All values below are estimates from a machine-learned model of what the named method would give, not calculations or measurements. Some random noise has been added.

Result for a defect pair of lithium on a lattice site and nickel at an interstitial site (Li<sub>Ge</sub>–Ni<sub>i</sub>) in α-Ge, surrogate HSE06 level, binding energy (neutral defects, positive if bound): about 2.5 eV.
Estimated binding energy (positive if they attract) (between neutral defects) for the Re_Ge-Sb_Ge associate in zinc blende Si0.5Ge0.5 (F-43m, cubic, ordered arrangement of the alloy atoms) (surrogate HSE06): 1.43 eV.
The surrogate HSE06 functional places the cumulative binding energy for a monovacancy with two B and two C substituted in its first shell in diamond cubic Si (Fd-3m) (remark: all defects neutral) at about 2.10 eV.
The surrogate HSE06 number for the binding energy (positive if they attract) (between neutral defects) of a B_i-Fe_Si pair in zinc-blende SiGe (ordered mixed crystal) is 3.3 eV.
If you need the pair binding energy (neutral pair from neutral constituents, energy cost of separating the pair) for a Ni–N defect pair (Ni$_{\mathrm{Si}}$–N$_{\mathrm{i}}$) in diamond cubic silicon (Fd$\bar{3}$m), surrogate HSE06 gives 1.05 eV.
Our surrogate HSE06 estimate of the pairing energy for neutral defects (positive if bound) for C on Ge's site next to interstitial Co in zinc-blende SiGe (F-43m, an ordered alloy) is 0.54 eV.
According to surrogate HSE06, the pair binding energy (positive if bound) for neutral defects for manganese at a substitutional site complexed with titanium at a substitutional site in silicon-I equals 1.5 eV.
The predicted Eb for neutral pair from neutral constituents (positive = bound) for a complex of substitutional Fe on the Ge site and substitutional B on the Ge site (Fe_Ge–B_Ge) in zinc-blende SiGe (alloy in an ordered configuration), using surrogate HSE06, is 0.2 eV.
The predicted attachment energy (one extra neutral interstitial joining a neutral cluster, positive if bound) for the complex formed when one C atom in an interstitial position joins a vacancy whose nearest neighbours include three Bi in diamond-cubic Ge, using surrogate HSE06, is 1.5 eV.
Next is a dopant-vacancy complex of composition Se3GaV in diamond-cubic germanium, where surrogate HSE06 puts the full dissociation energy (cost of separating the cluster into a vacancy and individual dopants, all neutral) at 7.01 eV.
